* TcFe$_{3}$O$_{8}$ (#186): ML-DFT-r2SCAN electron band mass 6.6 m_0